Machine-learning estimates (not simulated directly).

[ML-r²SCAN+rVV10] amorphous La63Ta33Co4 oxide (remark: a learned potential made the glass): mass density = 6.97 g cm⁻³
[ML-r²SCAN+rVV10] amorphous Sb70Zn9Te21 (remark: a learned potential made the glass): mass density = 6.07 g cm⁻³
[ML-r²SCAN+rVV10] amorphous Sn73Sb16W11 oxide (remark: a learned potential made the glass): mass density = 6.46 g cm⁻³
[ML-r²SCAN+rVV10] amorphous Si0.58Al0.15B0.14Sr0.13O0.74N0.66 (remark: a learned potential made the glass): mass density = 2.95 g cm⁻³
[ML-r²SCAN+rVV10] amorphous Al36La36Hf28 oxide (remark: a learned potential made the glass): mass density = 6.27 g cm⁻³
[ML-r²SCAN+rVV10] amorphous B2O3/ZrO2-doped SiO2 (17 mol% B2O3 and 4.7 mol% ZrO2) (remark: a learned potential made the glass): mass density = 2.21 g cm⁻³
[ML-r²SCAN+rVV10] amorphous Si0.64Y0.26Al0.1O0.39N0.95 (remark: a learned potential made the glass): mass density = 3.67 g cm⁻³
[ML-r²SCAN+rVV10] amorphous TiO2-doped SrO (19 mol% TiO2) (remark: a learned potential made the glass): mass density = 4.33 g cm⁻³